Surrogate-model predictions

crystal	theory	work of separation [J/m^2]
I4/m Ta4N5(100) on Cmcm LaRh(010)	ML-estimated r2SCAN+rVV10	2.36
trigonal Ta2C(0001) on bcc K(100)	ML-estimated r2SCAN+rVV10	0.98